Estimates for ideal, clean interfaces

Calculations on BaAg₅(0001) on an α-W(100) substrate with ML-estimated r2SCAN+rVV10 yield a work of separation of 2.86 J/m². Calculations on LaCd(111) on a VRh₃(110) substrate with ML-estimated r2SCAN+rVV10 yield a work of separation of 4 J/m².